Estimated by a model fitted to DFT

Crystal; Theory; Remark; Work of separation [J/m^2]
rhombohedral Bi₄Se₃(0001)/hexagonal tantalum disilicide (0001) interface; ML-r2SCAN+rVV10; -; 0.95
cubic Laves phase LuIr₂(111)/monoclinic tantalum diantimonide (001) interface; ML-r2SCAN+rVV10; -; 4
P-3m1 Ti2O(0001) on P63/mmc Ti3Al(20-21); ML-r2SCAN+rVV10; -; 4.45
chromium(110)/bismuth oxide (010); ML-r2SCAN+rVV10; this method failed a lab check: a work of adhesion's change between two substrates; 1.65
P-6m2 GaSe(0001) on Fm-3m PbSe(111); ML-r2SCAN+rVV10; -; 0.2
face-centered cubic gold(111)/ReO3-type scandium fluoride (110) interface; ML-r2SCAN+rVV10; this method failed a lab check: work of separation; 0.29
Pmna PdP2O6(010) on Pm-3m CsPbCl3(100); ML-r2SCAN+rVV10; -; 0.36
hexagonal rhenium(0001)/cubic SrMg(100) interface; ML-r2SCAN+rVV10; -; 2.54
tetragonal magnesium hydride (110)/stannite-type Cu₂CdSnTe₄(001) interface; ML-r2SCAN+rVV10; -; 0.61
cubic zinc gallate (111)/orthorhombic CsCuO(010) interface; ML-r2SCAN+rVV10; -; 1.79
hexagonal Ta₂AlC(0001)/monoclinic molybdenum dioxide (010) interface; ML-r2SCAN+rVV10; -; 3.68
cubic Nb₃Al₂C(110)/anti-ThCr2Si2-type Gd₂BiO₂(101) interface; ML-r2SCAN+rVV10; -; 1.93
Fm-3m LaSe(100) on F-43m YNiSb(110); ML-r2SCAN+rVV10; this method failed a lab check: work of separation; 1.55
cubic TiIr₃(110)/silicon carbide (110) [F4̄3m] interface; ML-r2SCAN+rVV10; this method failed a lab check: work of separation; 4.09
C49 zirconium disilicide (010)/cubic TmAu(111) interface; ML-r2SCAN+rVV10; -; 2.89
face-centered cubic rhodium(111)/trigonal silica(101̄1) interface; ML-r2SCAN+rVV10; this method failed a lab check: work of separation; 2.3